About these data: all values are estimated by a machine-learned model of the named method and are neither calculated nor measured. Some random noise has been added.

As for one Nb atom in an interstitial position at the BaGe6/Si(001) interface (remark: an idealized interface), the dopant segregation energy (positive if the dopant prefers the semiconductor interior to every interface site) with ML-estimated r2SCAN comes out at -2.3 eV.
If ML-estimated r2SCAN is used for BaGe6 (relaxed from COD 4341768) on Si(110) with Mg on the Si sublattice at the interface (remark: an idealized interface), the resulting best-site segregation energy is -2.8 eV.
We consider an interface between Bi (arsenic type) and Ge(001) containing the In_Ge substitutional defect (remark: an idealized interface), for which the ML-estimated r2SCAN segregation energy (negative when the best interface site is more stable than a site inside the semiconductor) is about -0.98 eV.
Result for an interface between PdGa5 (relaxed from COD 1522867) and Si(110) containing P substituting for Si (remark: an idealized interface), ML-estimated r2SCAN level, best-site segregation energy (interface minus semiconductor interior): about -1.2 eV.
The ML-estimated r2SCAN functional places the interface segregation energy (lowest-energy interface site minus semiconductor bulk site) for a single Cl interstitial at the plane of contact between ZrSi and Ge(001) (remark: an idealized interface) at about -3.1 eV.
Using ML-estimated r2SCAN, we find that the segregation energy (final minus initial energy as the dopant leaves the semiconductor interior for the best interface site) for an extra Au atom between lattice sites at the interface of V3Si on Si(110) (remark: an idealized interface) is about -2.7 eV.
Applied to the NiAs/Ge(001) interface with the vanadium interstitial (remark: an idealized interface), ML-estimated r2SCAN gives the segregation energy (dopant energy at the best interface site minus that inside the semiconductor) as about -3.1 eV.
What does ML-estimated r2SCAN give for the interface segregation energy (lowest-energy interface site minus semiconductor bulk site) of an extra Ag atom between lattice sites at the interface of SiGe3(001) with an overlayer of amorphous Y0.9Hf0.1O1.55 (remark: an idealized interface; a learned potential made the glass)? -1.6 eV.
In ML-estimated r2SCAN, the solute segregation energy (energy with the dopant at its preferred interface site less that with it in the semiconductor) associated with one Fe atom in an interstitial position where Ba meets Si(001) (remark: an idealized interface) is -1.5 eV.
The ML-estimated r2SCAN result for the interface segregation energy of the Sn-on-Si substitution located at the Si(001)/amorphous Y0.8Al0.2O1.5 boundary (remark: an idealized interface; a learned potential made the glass) is about 0.0 eV.
According to ML-estimated r2SCAN, the bulk-to-interface segregation energy for substitutional S on the Si site at the Si(110) face beneath a layer of Na (remark: an idealized interface) equals about -3.06 eV.
Result for Se at a site normally held by Si placed at the amorphous SiO2-on-Si(001) interface (remark: an idealized interface; a learned potential made the glass), ML-estimated r2SCAN level, interfacial segregation energy: -0.99 eV.
Checked the ML-estimated r2SCAN dopant segregation energy (best interface site relative to the semiconductor interior, negative if the interface is preferred) for a single Se atom replacing Si at the interface of TaB2 on Si(111) (remark: an idealized interface) and got -2.3 eV.
The ML-estimated r2SCAN result for the segregation energy of the S_i defect at the interface that SiGe(110) forms with Pd3Sn (remark: an idealized interface) is -3.2 eV.
For the dopant segregation energy for a single N atom replacing Si located at the Si(111)/Os (hcp) boundary (remark: an idealized interface), the ML-estimated r2SCAN value is -1.58 eV.
System: the NbAu2/Si(111) heterointerface hosting a single As atom replacing Si (remark: an idealized interface); functional: ML-estimated r2SCAN; interfacial segregation energy: about -0.79 eV.
The ML-estimated r2SCAN data give the segregation energy (negative when the best interface site is more stable than a site inside the semiconductor) for Te on a host lattice site at the buried interface of LaIr2-covered Ge(001) (remark: an idealized interface) as about -2.8 eV.
